Neural-network predictions for possibly hypothetical materials (not simulated directly).

ML-DFT-r2SCAN predicts that the (100) face of Ag2GaAlO4 (No. 7) has an ionization potential of 5.87 eV.